Estimates for ideal, clean interfaces

| compound | method | work of separation [J/m²] |
|---|---|---|
| rhombohedral BaTiO3(11-20) deposited on HgCdTe2(100) [zincblende (110)] | ML-predicted r2SCAN+rVV10 | 0.43 |